Estimates, from a fitted model

# ML-estimated formation enthalpy [eV/atom]; ML-estimated average atomic volume [Å³/atom]
In0.91Bi0.09 (I4/mmm) | -0.05 26.8
SrGeS3 (P-1) | -1.3 24.6
intermetallic LaAl0.3Ni4.7 | -0.29 14.50
Rb2ScAgF6 | -3.2 16.99
cesium tetrachloroaurate(III) (CsAuCl4) | -1.1 31.0
intermetallic Fe7Ga2 | -0.11 12.37
Cr1.9Ga0.1O3 (R-3c) | -2.3 9.64
Sr3Ca6LaF21 (strontium calcium lanthanum fluoride) | -4.3 14.31
lithium tetrabromopalladate (Li2PdBr4) | -1.3 25.6
Cd2F | -1.1 17.80
Ba0.07Sr0.93MoO4 (barium strontium molybdenum oxide) | -2.7 14.70
Ba2VHO5 | -2.7 15.21
Cs2AgYCl6 (cesium silver yttrium chloride) | -2.2 30.6
Hf3As2 (hafnium arsenide) | -1.0 19.20
cobalt(III) oxyfluoride (CoOF) | -1.6 10.49
RbTl2Pb2Br11 (rubidium thallium lead bromide) | -0.9 35.2
intermetallic SrSn2 (Cmcm) | -0.53 31.8
RhBr3 | -0.59 25.5
GaAs0.99N0.01 | -0.40 22.5
Ta3HgF16 | -3.1 15.03
intermetallic NiPb | -0.04 18.41
Se5V3 | -0.9 18.90
intermetallic Al2Mg11 | -0.02 22.1
Rb2SeS4 | -0.71 29.5
intermetallic HfRu2 | -0.40 16.01
rubidium hexafluorostannate(IV) (Rb2SnF6) | -3.0 16.94
P0.99Sb0.01 | -0.02 19.92
intermetallic MgMn | 0.01 17.45
Mn3Ni | -0.14 12.72
BaMnH9 (barium manganese hydride) (P6_3/mmc) | -0.18 9.94
Sc2Pt2O7 (scandium platinum oxide) | -2.2 10.86
intermetallic CoNi8 | -0.03 10.92